# ML estimates for known or invented materials

tetragonal Na₁₈Te₄W₂O₂₇ (P4/nmm, tetragonal), evaluated at temperature T = 300 K; ML-r2SCAN; lattice contribution to thermal conductivity in the isotopically pure limit 1.88 W/mK
junction between In₀.₀₆₂₅Ga₀.₉₃₇₅N₀.₁₈₇₅P₀.₈₁₂₅ and AlP₀.₂₅Sb₀.₇₅, (001) orientation, at the in-plane lattice constant of GaAs; ML-HSE06 with spin–orbit coupling (remark: this method failed a lab check); valence band lineup (In₀.₀₆₂₅Ga₀.₉₃₇₅N₀.₁₈₇₅P₀.₈₁₂₅ measured from AlP₀.₂₅Sb₀.₇₅) -0.73 eV
monoclinic TiHf₂O₄ (Cm, monoclinic); ML-r²SCAN+U; estimated band gap 0.20 eV
ZnSc₂S₄ thiospinel; ML-r²SCAN and r²SCAN+rVV10; ε(0) 15.0